At the ML-r²SCAN level, the neutral V_Y defect in Y2Ti2GeSi (Cmcm) (Y-rich conditions) shows a formation energy E_f of 3.60 eV.
According to ML-r2SCAN+rVV10, C12H9NO3 (P-1) has a conduction-band effective mass of 6.7 m₀.
According to ML-r²SCAN, Mg3RhGa (Pmmn) has a formation energy of -0.35 eV/atom.
At the ML-r²SCAN level, the (11-20) surface of Ba4Mo2TcO12 (P63mc) (from the bulk band edges) shows a valence band maximum below the vacuum level of 4.29 eV.
According to ML-r²SCAN, the (20-21) face of SrPdPb2 (P-6m2) has an E_vac − E_F of 3.47 eV.
According to ML-r²SCAN, N in Cu at 700 K has a Gibbs energy of GB segregation of -0.59 eV.
At the ML-r²SCAN level, Ni2Cu3B (Fd-3m) (remark: without LO-TO splitting) shows a highest optical phonon frequency at Γ of 605 cm-1.
At the ML-r²SCAN level, amorphous Ta56La23Hf21 oxide (remark: a learned potential made the glass) shows a static dielectric constant ε_0 of 19.9.